- In0.75Al0.25P/CdS0.625Se0.3125Te0.0625 on GaSb(001): ML-HSE06 with spin–orbit coupling (remark: this method failed a lab check) conduction band step from In<sub>0.75</sub>Al<sub>0.25</sub>P to CdS<sub>0.625</sub>Se<sub>0.3125</sub>Te<sub>0.0625</sub> -0.40 eV